Estimates, from a fitted model

Columns: ML-estimated average atomic volume [Å³]; ML-estimated enthalpy of formation [eV/atom]
Bi2CuO14Se2U2 is 15.1 -1.91
K3U0.7Nb0.3F7 is 17.2 -3.44
Ge2Pt2U is 18.2 -0.72
B5FNaS11U is 21 -0.94
Co23Ni6U4 is 12.4 -0.12
FKLi5NpS12 is 21 -1.15
Ag4O10SiU2 is 14.4 -2.17
Br6Cs2NaU is 37 -1.96
UH5CNF5 is 10.1 -1.85
Ca10NaO24U2 is 13.5 -2.69
H6NaO14Sc3U2 is 11.2 -2.63
AgGe3Th5 is 26 -0.74
CsCuNpSe3 [Cmcm] is 29 -1.35
CdCl3H8NU4 is 14.4 -0.93
Os4P12Th is 15.5 -0.69
AgNpRbS3 is 26 -1.40